These calculated values have been blurred a little, so none is exact.

The table lists the approximate r²SCAN+rVV10 with HSE06 band edges ΔE_c (CaI2 relative to MoTeSe) for CaI2 on MoTeSe as 2.53 eV.
If approximate r²SCAN+rVV10 with HSE06 band edges is used for GaS on BiTeBr, the resulting ΔE_c (GaS relative to BiTeBr) is about 2.07 eV.
Our approximate r²SCAN+rVV10 with HSE06 band edges estimate of the ΔE_c (SnSe2 relative to WSe2) for a SnSe2/WSe2 heterobilayer is -1.41 eV.
Applied to WSSe on TeO2, approximate r²SCAN+rVV10 with HSE06 band edges gives the ΔE_c (WSSe relative to TeO2) as about -0.8 eV.
The approximate r²SCAN+rVV10 with HSE06 band edges result for the ΔE_c (MoS2 relative to BiOI) of a MoS2/BiOI heterobilayer is 0.90 eV.
Applied to a Mo0.5W0.5S2/WTeS heterobilayer, approximate r²SCAN+rVV10 with HSE06 band edges gives the ΔE_c (Mo0.5W0.5S2 relative to WTeS) as 0.2 eV.
This section concerns PbI2 on WSi2N4, whose ΔE_c (PbI2 relative to WSi2N4) in approximate r²SCAN+rVV10 with HSE06 band edges is -1.5 eV.
Using approximate r²SCAN+rVV10 with HSE06 band edges, we find that the ΔE_c (WS2 relative to Sb2Te3) for a WS2/Sb2Te3 heterobilayer is about 0.29 eV.
The ΔE_c (Cu2WS4 relative to HfNBr) that approximate r²SCAN+rVV10 with HSE06 band edges assigns to a Cu2WS4/HfNBr heterobilayer is about 0.1 eV.
In this work, the ΔE_c (CF relative to CdI2) for a CF/CdI2 heterobilayer at the approximate r²SCAN+rVV10 with HSE06 band edges level is about -0.09 eV.
